Estimates for ideal, clean interfaces

ML-estimated r²SCAN+rVV10 run on HfO2(001) (P42/nmc) grown on NaTmS2(10-14) (R-3m) finished: work of separation = 0.75 J/m²